These calculated values have been blurred a little, so none is exact

compound & space group & case & functional & remark & result \\
\hline
wurtzite GaN & P63mc & nearest-neighbor pair of O in place of one N atom and a F atom occupying a N site & approximate HSE06 & - & transition level above valence band (+3/+1) 2.03 eV \\
SnO2 & P42/mnm & +1 state of diffusing N interstitials, rutile, unpaired electrons: 2 & approximate r2SCAN & If the spin changes on the way, to 0 unpaired electrons, the barrier in r2SCAN could be as low as 1.06 eV; If the spin changes on the way, to 0 unpaired electrons, the barrier in HSE06 could be as low as 1.03 eV & rate-limiting migration barrier (along [1 -1 0]) 1.07 eV \\
ZnTe & F-43m & Al substituting for Zn with the V_Te defect as its nearest neighbour & approximate HSE06 & the host may rearrange around Al_Zn–v_Te(0); Al_Zn–v_Te can rearrange into a lower defect; v_Te can rearrange into a lower defect & binding energy of the neutral pair 1.24 eV \\
rock-salt MgO & - & nearest-neighbor pair of a missing Mg atom and Li in place of one Mg atom & approximate HSE06 & - & reaction energy gain for Li_Mg(-1) + v_Mg(-2) → Li_Mg–v_Mg(-3) -1.2 eV \\
diamond cubic Si & Fd-3m & F_i interstitial beside platinum substituting for silicon & approximate HSE06 & - & +1/0 ionization level above the VBM 0.08 eV \\
polar orthorhombic HfO2 & - & complex of magnesium substituting for hafnium and scandium substituting for hafnium & approximate HSE06 & the host may rearrange around Mg_Hf–Sc_Hf(+1); the host may rearrange around Mg_Hf(+1) & energy gain upon Mg_Hf(+1) + Sc_Hf(0) → Mg_Hf–Sc_Hf(+1) 0.76 eV \\
hafnon (HfSiO4) & - & P on Si's site next to P on Si's site & approximate HSE06 & - & +2/0 thermodynamic level (from VBM) 4.75 eV \\
zinc-blende GaAs & - & vacancy-assisted Mg on Ga sites (with V_Ga), q = -4 & approximate r2SCAN & The guest and the vacancy have formal charges of one sign, so they may repel, and be kept together only by the definition; In r2SCAN a form with the empty site further from the guest, or the host further rearranged, lies up to 0.2 eV below the lowest compact form; The r2SCAN search in 216 sites also met a path whose top is at only about 1.8 eV & migration energy (in all three dimensions) 1.85 eV \\
zinc-blende GaP & - & complex of a vacant Ga site and an extra, interstitial H atom & approximate HSE06 & v_Ga can rearrange into a lower defect & binding energy of the -2 complex 2.78 eV \\
h-BN & P63/mmc & nearest-neighbor pair of a vacant boron site and nitrogen substituting for boron & approximate HSE06 & N_B–v_B(+3) can rearrange into a lower defect; a lower state of N_B–v_B(+3) may be missing; N_B–v_B(+3) may not be converged; N_B–v_B(+2) may not be converged & position of the +3/+2 level above the VBM 0.04 eV \\
wurtzite ZnO & - & complex of the N_O substitutional defect and Li on the Zn sublattice at nearest-neighbour separation & approximate HSE06 & Li_Zn probably holds its hole too weakly here & binding energy evaluated at the conduction band's bottom -0.81 eV \\
beta-Ga2O3 & - & Ca substituting for Ga next to Mg on the Ga site & approximate HSE06 & - & binding energy (positive if they attract) (Ca_Ga(-1) + Mg_Ga(-1) → Ca_Ga–Mg_Ga(-2)) -0.54 eV \\
α-Al2O3 & - & C_O-H_i complex & approximate HSE06 & the host may rearrange around C_O–H_i(-3) & binding energy associated with C_O(-2) + H_i(-1) → C_O–H_i(-3) -0.25 eV \\
monoclinic ZrO2 & P21/c & substitutional Cl on the O sublattice & approximate HSE06 & - & transition level above valence band (0/-1) 5.08 eV \\
C & Fd-3m & Al on C's site next to Sn on C's site & approximate HSE06 & - & binding energy of the pair in charge state +1 3.53 eV \\
HfZrO4 & Pc & Si on the Hf site beside Al on the Hf site, an ordered alloy & approximate HSE06 & some electrons of Al_Hf–Si_Hf(-3) may be the host's own & transition level above valence band (-1/-3) 4.82 eV \\